Estimates, from a fitted model

Columns: ML-estimated volume per atom [Å³]; ML-estimated Young's modulus [gigapascals]
FeCuW2O8 | 11.39 130
BaC6H2O4 | 12.05 28
Na2CdFe2Sn2S8 | 23.9 42
FeH6C2TeCl3 (Pbcm, #57) | 15.16 15
BaSi2S5 | 24.8 42
Ca4S2O7 | 14.20 90
Ba3SrIr2O9 | 15.30 110
BaOCl (C2/m) | 24.5 36
Ba2Ca2TaSbO | 28.3 68
La4Cu2SiH2O11 | 12.29 120
Ti0.8Ge0.2O2 | 10.67 230
LiCdNO4 | 11.60 51
Au2BaNi2 | 20.0 73
Gd3RuCl3 (I4_132, #214) | 25.7 57
CaCu(SO4)(OH)2 | 10.48 75
RbLi3Te2 | 28.0 33
Li3P11 | 19.27 55
Rb2Nb3I9 (C2/m, #12) | 36.8 20
Al2H16C3As2O8 | 10.10 27
InH6C5AuN3O | 12.66 20
La2S3O9 | 14.40 57
SrSe4O4 | 19.67 34
LiP(SiO3)2 | 11.96 90
CNbOAg2Se2F5 | 16.84 25
Ag4Re2OCl10 | 23.0 21
HoHS (P4/nmm) | 15.04 160
CaGaSnF | 20.7 58
KLaBaWO6 | 15.47 100
C4F23I3O2 | 14.56 15
BaBi2C2O8 | 13.87 75
Tl2Fe4O9 | 12.10 140
Ta7Sn24Br10 | 26.9 48